Approximate values from a learned model for materials that may not exist.

[ML-HSE06, on the structure from r2SCAN+U] ZrMg₃Hf₃CaO₁₂ (space group R-3): electronic permittivity = 3.62
[ML-r2SCAN] melt-quenched amorphous tellurium zirconium boron oxynitride (Zr/(Te+Zr+B) = 0.4, B/(Te+Zr+B) = 0.06, N/(N+O) = 0.59) (remark: a learned potential made the glass): static dielectric constant = 23.2
[ML-r2SCAN with HSE06's shift] amorphous Ge36Ta15Te49 (remark: a learned potential made the glass; this method failed a lab check): predicted Tauc gap = 0.80 eV
[ML-r2SCAN+U] ReTi₁₁La₁₆O₄₈ (space group R-3): bulk modulus = 161 GPa
[ML-r2SCAN+rVV10 with HSE06 band edges] CuZn(110)/Si₃N₄(0001) (α-silicon nitride type) interface: electron barrier = 3.96 eV
[ML-r2SCAN] Al₂Fe₃SiHg₂Ge₂ (space group P-62m), (11-20) face: surface energy = 0.86 J/m²
[ML-r2SCAN] RhFe₄H₄ (space group I4/m), (310) face: surface energy = 1.31 J/m²
[ML-r2SCAN with HSE06's shift] amorphous Si15As18Se67 (remark: a learned potential made the glass; this method failed a lab check): predicted Tauc gap = 1.87 eV
[an ML model of a learned potential] melt-quenched amorphous Sn₀.₂₅Si₀.₁₃Sb₀.₀₅Te₀.₃₁Se₀.₂₆: density = 4.98 g/cm³
[ML-r2SCAN+rVV10] Bi(01-12)–ML antimonene interface: unrelaxed work of separation = 0.34 J/m²
[ML-HSE06 + spin-orbit coupling] ZnₓCd₁₋ₓSe (x = 0.5)/CdₓMg₁₋ₓSe (x = 0.5625) heterostructure on GaSb(001) (remark: this method failed a lab check): hole barrier from the first layer into the second = 0.41 eV
[ML-r2SCAN] Nb₁₄As₅ (space group Pnma), Nb–As exchange defect, charge: 0: energy to exchange two nearby atoms = 1.81 eV
[ML-PBEsol] Fe₃MnSi₈ (space group P4/mmm), (110) face: work function = 4.71 eV
[ML-r2SCAN] Sn₈NiSr₇O₂₄ (space group P4mm): static permittivity = 22.1
[ML-r2SCAN] RuVTi₂ (space group P4/mmm): bulk modulus = 160 GPa
[ML-r2SCAN+rVV10] RbK2InAs2 (space group Cmce): mean linear thermal expansion at 300 K = 24.2 ppm/K
[ML-r2SCAN+rVV10 with HSE06 band edges] I4/mmm Sr₂TiO₄(001) grown on C2/c Ta₂O₅(100): valence offset (film less substrate) = 0.33 eV
[ML-r2SCAN+rVV10] ScBiTe₃ (space group Pnma): predicted band gap = 0.97 eV
[ML-HSE06] Al₂SrGeO₆ (space group I-42m): predicted band gap = 5.79 eV
[ML-r2SCAN] Sc₇AsMo₁₂O₄₈ (space group P1): energy of formation = -2.55 eV per atom
[ML-r2SCAN+U and HSE06] Cr₈VGe₄P₃O₃₆ (space group P2₁/m): static permittivity = 10.8
[ML-HSE06 + spin-orbit coupling] Si₁₋ₓGeₓ (x = 0.375)/Si₁₋ₓSnₓ (x = 0.03125) heterostructure on Si₀.₅Ge₀.₅(001) (remark: this method failed a lab check): hole barrier from the first layer into the second = 0.15 eV
[ML-r2SCAN with HSE06's shift] amorphous Hf72Ge19Ti9 oxide (remark: a learned potential made the glass; this method failed a lab check): predicted Tauc gap = 4.52 eV
[ML-HSE06] Y₂LaRb₃S₆ (space group C2/m), interstitial rubidium (remark: further charges may be stable): transition level above valence band (+1/0) = 3.26 eV